compound, method, remark, ΔEf [eV/atom]
amorphous Ga20Ge5S75, ML-r2SCAN+D3, a learned potential made the glass, -0.3
Al-Si-Mg-O glass (cation ratio Al:Si:Mg = 40:30:30), ML-DFT-r2SCAN, a learned potential made the glass, -3.0
Mg-doped SiO2 glass (14 cation % Mg), ML-DFT-r2SCAN, a learned potential made the glass, -2.9
"germanium-arsenic-antimony-tellurium-sulfur glass (12 at.% Ge, 40 at.% As, 18 at.% Sb, 20 at.% Te and 10 at.% S)", ML-r2SCAN+D3, a learned potential made the glass, 0.0
Te35.8O49.4N14.8 glass, ML-DFT-r2SCAN, a learned potential made the glass, -1.2
arsenic-tellurium glass (34 at.% As and 66 at.% Te), ML-r2SCAN+D3, a learned potential made the glass, 0.1
amorphous As73Al27 oxide, ML-DFT-r2SCAN, a learned potential made the glass, -2.2
amorphous La69Si31 oxynitride with 30% N, ML-DFT-r2SCAN, a learned potential made the glass, -2.8
"gallium-hafnium-sulfur glass (24 at.% Ga, 4 at.% Hf and 72 at.% S)", ML-r2SCAN+D3, a learned potential made the glass, -0.4
Y28.8Si10.7O52.7N7.9 glass, ML-DFT-r2SCAN, a learned potential made the glass, -3.3
"gallium-arsenic-tellurium-selenium glass (12 at.% Ga, 8 at.% As, 37 at.% Te and 43 at.% Se)", ML-r2SCAN+D3, a learned potential made the glass, -0.1
amorphous As46Mg29Ta25 oxynitride with 23% N, ML-DFT-r2SCAN, a learned potential made the glass, -2.1